formula	space group	functional	static dielectric constant κ
Pb6H12FeN8O8	P-1	ML-r2SCAN and r2SCAN+rVV10	16.0
CaEuNiTaO6	Pc	ML-r2SCAN+U, with HSE06's ε∞	20.8
Na2HgS2	Pbca	ML-r2SCAN meta-GGA	7.5
BaSr2Sn3Te3O18	Cmm2	ML-r2SCAN and HSE06	11.9